Rough figures, taken from calculations and perturbed at random.

Going by approximate DFT-r2SCAN, the transition level above valence band (+1/0) for Mg on B's site next to Si on B's site in BN (F-43m) should be -0.54 eV.
Approximate DFT-HSE06 predicts the binding energy (positive if they attract) (between neutral defects) for Ge replacing Si neighboring Si on the N site (GeSi–SiN) in β-Si3N4 (P6_3/m, hexagonal) (remark: Ge_Si–Si_N(0) can rearrange into a lower defect; Ge_Si–Si_N can rearrange into a lower defect) to be 1.83 eV.
Evaluating the segregation energy from the bulk for the Si0.5Ge0.5/amorphous Ti0.50(Si,Ge)0.50 interface (sample 1) with B in place of Si at site 1 of layer 4 (neighboring atoms: 2 Ge and 2 Si) with approximate r²SCAN (VASP, relaxed) gives about -0.4 eV.
Applied to Cl on O's site next to interstitial O in alpha-Al2O3 (R-3c), approximate DFT-r2SCAN gives the transition level above valence band (+1/-1) as 2.71 eV.
The approximate DFT-r2SCAN solute-vacancy binding energy (positive if they attract) for Mg migration by the vacancy mechanism in Ta (Im-3m, bcc, on Ta's site, paired with a vacancy of Ta) is 0.19 eV.
For reference, the approximate DFT-r2SCAN free energy of segregation to grain boundaries for Cu solute in Co at 650 K is about -0.3 eV.
Note on Ca replacing Ga neighboring Fe replacing Ga (CaGa–FeGa) in wurtzite GaN (P6_3mc, hexagonal): binding energy (positive if they attract) (between neutral defects) with approximate DFT-HSE06 is 0.5 eV.
The lowest energy found relative to the nearest pair (charge -1, 4.23 Å apart) that approximate DFT-r2SCAN assigns to C replacing O neighboring Ge replacing Ga (CO–GeGa) in beta-Ga2O3 is 0.95 eV.
For the upper bound on the migration barrier (in all three dimensions) for Mo interstitial migration in wurtzite ZnO (q = +3, unpaired electrons: 3) (remark: In r2SCAN a form with the displaced host atom further from the guest, or the host further rearranged, lies up to 0.2 eV below the lowest compact form), the approximate DFT-r2SCAN value is 1.5 eV.
The approximate HSE06+SOC value of the segregation energy from the bulk for Sb substituting for Si in plane 3 (site 4, 4 Si neighbors) at the a-Mo0.33Si0.67/Si interface, sample 2 is -0.87 eV.
If you need the migration barrier (in all three dimensions) for Cu migration by the vacancy mechanism in ZnSe (F-43m, zinc-blende, on Zn's site, paired with a vacancy of Zn, charge -3) (remark: The guest and the vacancy have formal charges of one sign, so they may repel, and be kept together only by the definition), approximate DFT-HSE06 gives 1.6 eV.
For reference, the approximate DFT-HSE06 migration barrier (in all three dimensions) for Cu interstitial migration in rocksalt MgO (q = +1) is about 0.1 eV.
This section concerns a bilayer with Mo0.25W0.75S2 on top of MoSi2N4, whose electron barrier from the lower sheet into the upper in approximate r²SCAN+rVV10 with HSE06 band edges is about -0.1 eV.
Estimated electron barrier from the first layer into the second for the AlGaN (81.25% Al)/AlGaN (18.75% Al) heterojunction, pseudomorphic on AlN(0001) (approximate HSE06+SOC): about -0.76 eV.
